At the ML-r²SCAN+rVV10 shifted to the HSE06 gap level, KMgTaSe4 [P21/m] shows a long-wavelength birefringence of 0.14.
At the ML-r²SCAN shifted to the HSE06 gap level, X1-LSO shows a predicted absorption edge offset above E_g of 0.30 eV.
According to ML-r²SCAN, Hf4CrPd18Pt [P2/c] has a worst-axis ρ_0λ of 42 ×10⁻¹⁶ Ω m².
At the ML-r²SCAN level, HfCd12 [I4/mmm] shows a lowest plasmon frequency of 9 eV.
According to ML-r²SCAN+U+rVV10 shifted to the HSE06 gap, InBrCl2 [P-1] has a ν_d of 28.
At the ML-r²SCAN level, Co2Pd9Ru [P4/mmm] shows a largest intraband plasma frequency of 4.8 eV.
According to ML-r²SCAN+rVV10, Ag2In2SeS3 [C2] (evaluated at temperature T = 300 K) has a 90% thermal conductivity accumulation frequency of 108 cm-1.
According to ML-r²SCAN, GdFeV4 [I41/a] has a C11 of 163 GPa.
According to ML-r²SCAN, BaSrAgAu [Amm2] has a C33 of 47 GPa.
At the ML-HSE06 level, RbNdS2 (10-14) [R-3m] (from the bulk band edges) (remark: 4f levels left out) shows an electron affinity (EA) of 2.2 eV.
At the ML-r²SCAN level, La5Rh2Bi [I4/mcm] shows a density of states at the Fermi energy of 0.8 per eV per atom.
According to ML-r²SCAN+rVV10, Sc4Gd3Se [Cmmm] has an Im ε_inter at ħω = 2 eV of 15.